Estimated by a model fitted to DFT

Within estimated r²SCAN+rVV10, cubic Co2MnSi(110) covered by orthorhombic ruthenium diboride (001) is found to have an ideal work of separation (W_sep) of 3.5 J m⁻².
Within estimated r²SCAN+rVV10, cubic rubidium hexachloroplumbate (110) covered by rhombohedral trinickel diselenide (01-12) (remark: this method failed a lab check: work of separation) is found to have an ideal work of separation (W_sep) of 0.9 J m⁻².
cubic cadmium oxide (100) covered by cubic MgAu(111) was studied in estimated r²SCAN+rVV10 (remark: this method failed a lab check: work of separation), where its ideal work of separation (W_sep) equals 1.6 J m⁻².
hexagonal technetium(10-10) covered by rhombohedral B13C2(01-15) was studied in estimated r²SCAN+rVV10, where its ideal work of separation (W_sep) equals 4.8 J m⁻².